Learned estimates of DFT results for possibly hypothetical materials (not calculations):

Task: estimate the ML-r2SCAN+rVV10 with HSE06 band edges result for Pt₃Sn(111)/Sb₂Te₃ monolayer (remark: this method failed a lab check).
Answer: barrier height ΦBn -0.02 eV

Q: What does ML-HSE06+SOC give for In0.5Al0.5As0.9375P0.0625/Al0.8125Ga0.1875As0.375Sb0.625 on InP(001) (remark: this method failed a lab check)?
A: The conduction band lineup (Al₀.₈₁₂₅Ga₀.₁₈₇₅As₀.₃₇₅Sb₀.₆₂₅ measured from In₀.₅Al₀.₅As₀.₉₃₇₅P₀.₀₆₂₅) is 0.45 eV.

Q: What does ML-r2SCAN+rVV10 give for glassy Se₄₉Al₄₄Ge₇ (remark: a learned potential made the glass)?
A: The mass density is 3.79 g cm⁻³.

Q: What does ML-r²SCAN give for AuRh₂Nb (Pmmn, no. 59)?
A: The E_form is -0.38 eV/atom.

Q: What does ML-r²SCAN give for Rb₂B₂P₂O₉ (P1̄, no. 2)?
A: The ε∞ is 2.43.

Q: What does an ML model of a learned potential give for amorphous As18Si11Sb13Se28S30?
A: The mass density is 3.55 g cm⁻³.

Task: estimate the ML-r²SCAN result for amorphous Mg51Al37S9Ti3 oxide (remark: a learned potential made the glass).
Answer: formation energy per atom (ΔEf) -2.97 eV/atom

Q: What does ML-r2SCAN+rVV10 give for PbNa₃K₃Cl₈ (R3̄m, no. 166)?
A: The predicted electronic band gap is 4.46 eV.

Q: What does ML-r2SCAN+rVV10 give for the Cu(111)–CaZrO₃(001) interface (remark: this method failed a lab check)?
A: The ideal work of separation (W_sep) is 1.10 J/m².

Q: What does ML-r2SCAN+rVV10 give for glassy Al₂O₃/ZrO₂-doped HfO₂ (11.1 mol% Al₂O₃ and 8.9 mol% ZrO₂) (remark: a learned potential made the glass)?
A: The formation energy per atom (E_form) is -3.64 eV/atom.

Q: What does ML-r2SCAN+rVV10 with HSE06 band edges give for P-4m2 InGaSb2(100) [zincblende (110)] on P3221 SiO2(01-11)?
A: The valence band lineup (InGaSb₂ measured from SiO₂) is 4.20 eV.

Task: estimate the ML-r2SCAN+rVV10 result for the Nb(110)–TaSi₂(101̄1) interface (remark: this method failed a lab check).
Answer: ideal work of separation (W_sep) 4.13 J/m²